Machine-learning estimates, not calculations

| Formula | Theory | Remark | Work of separation [J/m2] |
|---|---|---|---|
| Cmcm TaB(111) on Pmmn Ag3Sn(001) | estimated r2SCAN+rVV10 | - | 2.41 |
| ZrRh3(100) (Pm-3m) grown on KI(100) (Fm-3m) | estimated r2SCAN+rVV10 | this method failed a lab check: work of separation | 0.79 |
| Y2C3(100) (I-43d) grown on NaCl(100) (Fm-3m) | estimated r2SCAN+rVV10 | this method failed a lab check: work of separation | 0.51 |
| MnBi(10-10) (P63/mmc) grown on InS(010) (Pnnm) | estimated r2SCAN+rVV10 | this method failed a lab check: work of separation | 1.07 |
| Pm-3m ScAl3(100) on I41/a BaWO4(001) | estimated r2SCAN+rVV10 | this method failed a lab check: work of separation | 1.06 |
| Bi3Se4(0001) (R-3m) grown on CrBr3(0001) (R-3) | estimated r2SCAN+rVV10 | this method failed a lab check: work of separation | 0.23 |
| WC(10-10) (P-6m2) grown on Ni3S2(01-12) (R32) | estimated r2SCAN+rVV10 | - | 3.55 |
| Cu(100) (Fm-3m) grown on CuBSe2(101) (I-42d) | estimated r2SCAN+rVV10 | this method failed a lab check: work of separation | 1.75 |
| RbSmO2(10-11) (R-3m) grown on CdBr2(0001) (P63mc) | estimated r2SCAN+rVV10 | - | 0.3 |
| InP(110) (F-43m) grown on ZnTe(100) (F-43m) | estimated r2SCAN+rVV10 | - | 0.68 |
| LaMg(100) (Pm-3m) grown on MnO(100) (Fm-3m) | estimated r2SCAN+rVV10 | this method failed a lab check: work of separation | 1.43 |
| P63/mmc Tb(10-10) on Fm-3m ThN(100) | estimated r2SCAN+rVV10 | - | 2.08 |
| ScGe2(021) (Cmcm) grown on CaP(10-10) (P-62m) | estimated r2SCAN+rVV10 | this method failed a lab check: work of separation | 1.58 |
| HfSi(001) (Pnma) grown on AgYTe2(100) (P-421m) | estimated r2SCAN+rVV10 | this method failed a lab check: work of separation | 1.3 |
| CoSn2(100) (I4/mcm) grown on W(111) (Pm-3n) | estimated r2SCAN+rVV10 | - | 3.9 |
| Pm-3m VTc(100) on Imma Zn2SnO4(100) [spinel (110)] | estimated r2SCAN+rVV10 | this method failed a lab check: work of separation | 3.4 |